These calculated values have been blurred a little, so none is exact

Calculations on Bi on Si's site next to Bi on Si's site in silicon with approximate HSE06 yield a binding energy at E_F = the conduction band's bottom of 0 eV.